Machine-learning estimates, not calculations

| compound | space group | system | theory | remark | result |
|---|---|---|---|---|---|
| anatase titanium dioxide | I4_1/amd | vanadium interstitial neighboring Ti-site Y | ML-HSE | - | binding energy (positive if they attract) (Y_Ti(-1) + vanadium_i(+1) → Y_Ti–vanadium_i(0)) 0.24 eV |
| tetragonal strontium titanate | I4/mcm | Cl hopping between interstitial positions, +3 charge state | ML-estimated r²SCAN | - | migration barrier 1.52 eV |
| 3C-silicon carbide | F-43m | Li_i-In_Si associate | ML-predicted HSE | - | binding energy (positive if they attract) (Fermi level at mid-gap) 0.71 eV |
| hafnon (hafnium silicate) | - | Nb_Hf-Fe_Si associate | surrogate HSE | shallow levels aren't counted | transition level above valence band (-2/-3) 5.94 eV |
| monoclinic hafnium oxide | - | vanadium interstitial neighboring the Li interstitial | surrogate HSE | shallow levels aren't counted | transition level above valence band (+2/+1) 3.77 eV |
| monoclinic gallium oxide | - | H_i-Mo_Ga associate | ML-estimated HSE | - | binding energy (positive if they attract) (Mo_Ga(+3) + H_i(+1) → Mo_Ga–H_i(+4)) -0.99 eV |
| monoclinic ZrO2 | P21/c | Nb on Zr's site next to interstitial Mn | ML-HSE | shallow levels aren't counted | transition level above valence band (+1/0) 3.7 eV |
| cubic diamond (carbon) | - | Cl_i-As_C associate | surrogate HSE | - | binding energy (positive if they attract) (As_C(+1) + Cl_i(+1) → As_C–Cl_i(+2)) -1.17 eV |